Surrogate-model predictions

crystal, theory, interface separation energy [J/m²]
Fm-3m Pd(110) on top of Cmcm YGe3(001), surrogate r²SCAN+rVV10, 3.68
Pm-3m TbMg(110) on top of P6_3/mmc Zr(0001), surrogate r²SCAN+rVV10, 2.32